Task: estimate the ML-r2SCAN+rVV10 result for Ti9Se2(010) grown on trigonal SiO2(10-10), coincidence cell 2 (remark: this method failed a lab check).
Answer: ideal work of separation 2.91 J m⁻²

Task: estimate the ML-r2SCAN with hybrid band edges result for a La0.5Zr0.5O1.5N0.17/GaN stack (remark: a learned potential made the glass; this method failed a lab check).
Answer: conduction band offset of the insulator with respect to the semiconductor 1.48 eV

Task: estimate the ML-r2SCAN+rVV10 with HSE06 band edges result for 1L-α-In2Se3 (tetrahedral In down) contacted by Td-MoTe2 (remark: this method failed a lab check).
Answer: electron injection barrier 0.81 eV

Q: What does ML-r2SCAN meta-GGA give for AlMg2Y3 in P4/mmm?
A: The predicted energy band gap is 0.00 eV.

Task: estimate the ML-r2SCAN meta-GGA result for Ca3Mn2Ru in P4/mmm.
Answer: ω_p 2.75 eV

Q: What does ML-r2SCAN with HSE06 band edges give for antisite Pm on the Sc sublattice (Pm_Sc) in O6PmScTe in P-31c (remark: further charges may be stable; 4f levels left out)?
A: The E(1+/0) - E_VBM is 0.83 eV.

Task: estimate the ML-r2SCAN meta-GGA result for Na2Si4O9 in P21/c.
Answer: average electron effective mass 0.52 mₑ

Q: What does ML-r2SCAN meta-GGA give for Al2GaNi (10-10) in P6_3/mmc?
A: The work function is 4.34 eV.

Task: estimate the ML-r2SCAN meta-GGA result for Ba3CrO6 in Cmc2_1.
Answer: ε_s 12.2

Task: estimate the ML-r2SCAN+rVV10 with HSE06 band edges result for PbF2(110) on a cubic GeTe(110) substrate.
Answer: valence band offset of the film with respect to the substrate -3.48 eV

Q: What does ML-HSE06 hybrid DFT give for a F vacancy defect (v_F) in nitrogen trifluoride (NF3) in I23 (remark: further charges may be stable)?
A: The E(0/1−) - E_VBM is 6.27 eV.

Q: What does ML-r2SCAN with HSE06 band edges give for the NiZn/β-Ga2O3(001) interface (remark: this method failed a lab check)?
A: The electron injection barrier is 0.78 eV.

Q: What does ML-r2SCAN meta-GGA give for Cr22RuV20 in I2_12_12_1?
A: The formation energy is 0.03 eV per atom.

Q: What does ML-r2SCAN with HSE06's shift give for a-Se-Te-Sb (23 at.% Te and 9 at.% Sb, balance Se) (remark: a learned potential made the glass; this method failed a lab check)?
A: The predicted optical gap E_opt from Tauc extrapolation is 0.91 eV.

Task: estimate the ML-r2SCAN meta-GGA result for amorphous silicon titanium magnesium oxide (Si0.41Ti0.34Mg0.25O1.75) (remark: a learned potential made the glass).
Answer: predicted E_g including tail states 3.11 eV

Q: What does ML-r2SCAN meta-GGA give for Hg5Sr in P6/mmm?
A: The ω_p is 5.20 eV.